Estimated by a model fitted to DFT

fcc Th(100) on α-Ti2Se(100) by ML-r2SCAN+rVV10 → work of separation 2.61 J/m²
rhombohedral BaSnF6(01-12) on tetragonal AgLaOS(102) by ML-r2SCAN+rVV10 → work of separation 0.59 J/m²
P63/mmc NbSe2(0001) on I-42d AgAlS2(103) by ML-r2SCAN+rVV10 (remark: this method failed a lab check: work of separation) → work of separation 0.29 J/m²
cubic ThN(100) on cubic TaC(100) by ML-r2SCAN+rVV10 → work of separation 2.15 J/m²